Rough figures, taken from calculations and perturbed at random

N on O's site next to interstitial H in HfO2 (space group Pca21) was studied in approximate HSE06, where its binding energy of the complex (N_O[-] + H_i[+] ⇌ (N_O-H_i)[0], energy cost of separating the pair) equals 1.26 eV.
Within approximate HSE06, Sc_Ti-Al_Ti in antiferrodistortive SrTiO3 (remark: sensitive to the host's soft mode; the perfect host can distort, which the reference lacks) is found to have a binding energy of the complex (Fermi energy at mid-gap, energy cost of separating the pair) of -0.25 eV.
Within approximate HSE06, V_Si-O_C in β-SiC (remark: v_Si can rearrange into a lower defect) is found to have a binding energy of the complex (O_C[0] + V_Si[-] ⇌ (O_C-V_Si)[-], energy cost of separating the pair) of 4.6 eV.
P_Se-Cl_Se in 2H-WSe2 (space group P63/mmc, #194) was studied in approximate HSE06, where its binding energy of the complex (Cl_Se[+] + P_Se[-] ⇌ (Cl_Se-P_Se)[0], energy cost of separating the pair) equals 0.68 eV.
Within approximate HSE06, Be on Ga's site next to Te on As's site in zinc-blende GaAs (space group F-43m) is found to have a binding energy of the complex (neutral pair from neutral constituents, energy cost of separating the pair) of 1.71 eV.
Si_Ga-Fe_Ga in hexagonal GaN was studied in approximate HSE06, where its binding energy of the complex (Fe_Ga[0] + Si_Ga[+] ⇌ (Fe_Ga-Si_Ga)[+], energy cost of separating the pair) equals 0.34 eV.
Within approximate HSE06, H_i-Mg_Si in beta-Si3N4 (space group P63/m, #176) is found to have a binding energy of the complex (Mg_Si[-] + H_i[+] ⇌ (Mg_Si-H_i)[0], energy cost of separating the pair) of 1.12 eV.
P_Si-Mg_Si in α-quartz SiO2 was studied in approximate HSE06 (remark: the host may rearrange around Mg_Si–P_Si(-3); Mg_Si–P_Si(-3) may not be converged), where its binding energy of the complex (Fermi energy at the conduction band edge, energy cost of separating the pair) equals -0.05 eV.